orthorhombic dicalcium germanide (011) deposited on rhombohedral calcium cyanamide (011̄2); ML-r2SCAN+rVV10 (remark: this method failed a lab check); interfacial work of separation 0.72 J m⁻²
strontium gallate (SrGa₂O₄) (P2₁/c), terbium on the strontium site; ML-r2SCAN with HSE06 band edges (remark: further charges may be stable; 4f levels left out); (1+/0) donor level above the valence band 4.67 eV
R32 Ni3Se2(10-11) on Cm B4C(010); ML-r2SCAN+rVV10 with HSE06 band edges (remark: this method failed a lab check); n-type Schottky barrier height 2.38 eV
hexagonal magnesium (101̄1) deposited on hexagonal cadmium sulfide (101̄0); ML-r2SCAN+rVV10 (remark: this method failed a lab check); interfacial work of separation 0.96 J m⁻²
ordered KSb₀.₅As₀.₅ (P2₁/c); ML-r2SCAN+rVV10, quasi-harmonic to first order; direction-averaged linear expansion coefficient αL(300 K) computed with the r2SCAN functional 26.0 10⁻⁶/K
non-crystalline Ge-S-Se (28 at.% S and 24 at.% Se, balance Ge); an ML model of a learned potential; density 4.03 g/cc
CaSr₂BN₃ (P4/mmm), nitrogen-on-boron antisite defect; ML-HSE06 hybrid DFT (remark: further charges may be stable); (0/1-) acceptor level above the valence band 1.44 eV
BeCdO₂ (I4̄2d), (101) facet, from the bulk band edges; ML-HSE06 hybrid DFT; ionisation energy 6.24 eV
FeTeS (R3m); ML-r2SCAN+rVV10 (remark: without LO-TO splitting); highest optical phonon frequency at Γ 346 cm-1
CrGa₂La₃O₉ (P3̄m1); ML-HSE06 hybrid DFT; electronic contribution to the dielectric constant 4.63
Rh₂Na₂GeS₆ (C2/c); ML-r2SCAN+rVV10; estimated electronic band gap 1.53 eV
MgAs₃B₂ (P6/mmm); ML-DFT (PBEsol); estimated electronic band gap 0.00 eV
monolayer BiOI on Sn(100); ML-r2SCAN+rVV10 with HSE06 band edges (remark: this method failed a lab check); n-type Schottky barrier height -0.34 eV
MoRu₃ (P2/m); ML-PBEsol + SOC; intrinsic resistivity at 300 K 13.8 μΩ-cm
Nb₃Ga–silicon (001) interface; ML-r2SCAN with HSE06 band edges (remark: this method failed a lab check); n-type Schottky barrier height 0.31 eV
Ti8Cr8GaN7 (R-3m); ML-r2SCAN meta-GGA; formation enthalpy -1.07 eV per atom
SnCdCuTlSe₄ (C2/m); ML-r2SCAN+rVV10; modulus of rigidity 17.0 GPa
Al2ZnHg5Te9 (R-3c), Te on Zn's site; ML-r2SCAN+rVV10 with HSE06 band edges (remark: further charges may be stable); (0/1-) acceptor level above the valence band 1.02 eV
RhAmFr₂Se₄O₁₆ (P2₁/m); ML-r2SCAN meta-GGA; hole effective mass 26.2 m0
Ba₂KSiO₄Cl (I4/mcm), (112) facet; ML-r2SCAN meta-GGA; ionisation energy 3.66 eV
Li4TaNb3O12 (R3), C on Ta's site; ML-r2SCAN with HSE06 band edges (remark: further charges may be stable); (1+/0) donor level above the valence band 1.71 eV
ZnSmSbO (P4/nmm); ML-r2SCAN meta-GGA; κL (avg., isotopically pure, 300 K, r2SCAN-BTE) 3.3 W/mK
bilayer TiSe2; ML-r2SCAN+rVV10 (remark: this method failed a lab check); work of adhesion 0.329 J m⁻²
ditungsten carbide (101)/iridium (001) interface; ML-r2SCAN+rVV10 (remark: this method failed a lab check); interfacial work of separation 5.20 J m⁻²
Ti₃Bi₃O₁₁ (Pn3̄); ML-r2SCAN meta-GGA; bulk modulus 144 GPa
C₆H₁₀N₄O₈S₂Mg (P1̄); ML-r2SCAN and r2SCAN+rVV10; electronic contribution to the dielectric constant 2.62
BiCrV₂ (P4₂/mmc), (113) facet; ML-r2SCAN meta-GGA; surface formation energy 1.37 J m⁻²
Ga₄YN₅ (R3m); ML-r2SCAN meta-GGA (remark: without LO-TO splitting); highest optical phonon frequency at Γ 725 cm-1
Cr3Mg4Ga4NOF24 (Cm); ML-HSE06 hybrid DFT; estimated electronic band gap 4.02 eV
GaSi3C3N (Pmn21); ML-r2SCAN meta-GGA; modulus of rigidity 183 GPa
ScBiSe₃ (Fddd); ML-r2SCAN+rVV10; estimated electronic band gap 1.10 eV
RbAgN₂O₆ (P2₁/c); ML-r2SCAN meta-GGA; me* 3.1 m0